Fe2Ga3Si [Fd-3m], Ga migration by the interstitial mechanism, path: the easiest by ML-r2SCAN on a learned potential's paths → migration energy ΔEm 0.6 eV
RbBr(100) (Fm-3m) on an AuSn4(110) (Ccce) substrate by ML-r2SCAN+rVV10 (remark: this method failed a lab check) → work of separation 0.3 J/m^2
ThSr5K3F17 [No. 1] by ML-r²SCAN → incompressibility 60 GPa
SnCuEr3S7 [No. 173], Al(Sn), optimal growth conditions for forming the defect by ML-r2SCAN with HSE06 band edges (remark: further charges may be stable) → formation energy ΔEf with the Fermi level at the center of the bandgap 0.1 eV
Ag3CuLa4 [No. 123] by ML-r²SCAN → estimated bandgap energy 0.0 eV
OsB2(210)–Ga(010) interface by ML-r2SCAN+rVV10 (remark: this method failed a lab check) → work of separation 2.5 J/m^2
IrCaS3 [No. 63], Ca/Ir site exchange, charge: 0 by ML-r²SCAN → energy cost of swapping two nearby atoms 3.3 eV
Bi2Mg2Sr (10-12) surface [No. 164], from the bulk band edges by ML-r2SCAN+rVV10 → VBM depth below vacuum 3.9 eV
PtS2(0001) (P-3m1) on top of BaCeO3(010) (Pnma) by ML-r2SCAN+rVV10 with HSE06 band edges → valence band lineup (PtS2 measured from BaCeO3) -0.1 eV
Mn5Ti10Sr6Ra9O45 [No. 2] by ML-r2SCAN+U and HSE06 → high-frequency dielectric constant ε∞ 5.6
Cu3AgO2 [No. 166], H(i) by ML-r2SCAN with HSE06 band edges (remark: further charges may be stable) → charge-state transition level (−/0) referenced to the VBM 1.7 eV
SnCd2S4 [No. 55] by ML-r²SCAN → total (electronic + ionic) dielectric constant 17
amorphous Al-Bi-Ti-O (cation ratio Al:Bi:Ti = 64:19:17) by ML-r²SCAN (remark: a learned potential made the glass) → static relative permittivity 14
stack of two HfTeS monolayers by ML-r2SCAN+rVV10 (remark: this method failed a lab check) → work of separation 0.28 J/m^2
Pd2CuMg2PrO7 [No. 2] by ML-r²SCAN → electron band mass 1.7 m_e
Ba2GeTe3 (20-1) surface [No. 15] by ML-r²SCAN → adsorption energy of OOH calculated with the r²SCAN functional 3.4 eV